Estimates for ideal, clean interfaces

TiSi2(001) (Fddd) covered by VNi3(101) (I4/mmm) | ML-r²SCAN+rVV10 | work of separation 4.6 J/m²
AgTcO4(001) (I41/a) covered by AlGa3N4(010) (Cm) [wurtzite (11-20)] | ML-r²SCAN+rVV10 | work of separation 1.68 J/m²
film of Au(001) on LaPO4(010) (monazite type) | ML-r²SCAN+rVV10 (remark: this method failed a lab check: a work of adhesion's change between two substrates) | work of separation 0.55 J/m²
Sr2Ta2O7(010) (Cmcm) covered by CaSnO3(01-12) (R-3) | ML-r²SCAN+rVV10 | work of separation 1.1 J/m²
film of CoAl(110) on CaF2(110) (fluorite type) | ML-r²SCAN+rVV10 (remark: this method failed a lab check: a work of adhesion's change between two substrates) | work of separation 0.58 J/m²
Fm-3m Co2FeAl(100) on Im-3m Cr(110) | ML-r²SCAN+rVV10 | work of separation 4.48 J/m²
La2O2Se(0001) (P-3m1) covered by Cs2ZrCl6(110) (Fm-3m) | ML-r²SCAN+rVV10 | work of separation 0.25 J/m²
MoP(0001) (P-6m2) covered by Ru(0001) (P63/mmc) | ML-r²SCAN+rVV10 | work of separation 5.64 J/m²
film of Ti(0001) on HfSi2(101) (C49 type) | ML-r²SCAN+rVV10 (remark: this method has passed no lab check, and failed one on pairs that react) | work of separation 4.34 J/m²
TaRu(111) (P4/mmm) covered by Li(110) (Im-3m) | ML-r²SCAN+rVV10 | work of separation 2.83 J/m²
P63/mmc AlTi4N3(0001) on R-3m Sr2NI(0001) | ML-r²SCAN+rVV10 (remark: this method failed a lab check: work of separation) | work of separation 0.68 J/m²
CoSi2(110) (Fm-3m) covered by RuO2(110) (P42/mnm) | ML-r²SCAN+rVV10 | work of separation 2.82 J/m²
InSb(110) (F-43m) covered by YF3(111) (Pnma) | ML-r²SCAN+rVV10 | work of separation 0.48 J/m²
TaSe3(001) (P21/m) covered by YPt3(110) (Pm-3m) | ML-r²SCAN+rVV10 | work of separation 2.07 J/m²
TaGe2(0001) (P6222) covered by Ag(111) (Fm-3m) | ML-r²SCAN+rVV10 | work of separation 2.23 J/m²
Hf3Si2(110) (P4/mbm) covered by Nb5Si3(101) (I4/mcm) | ML-r²SCAN+rVV10 | work of separation 4.53 J/m²